A fitted model's guesses for possibly hypothetical materials:

| Crystal | Space group | Functional | Energy of formation [eV/atom] |
|---|---|---|---|
| monoclinic BaSiC₃ | C2/m, monoclinic | ML-DFT-r2SCAN | -0.2 |
| trigonal Mg(OH)Br | P3̄m1, trigonal | ML-r2SCAN+rVV10 | -1.8 |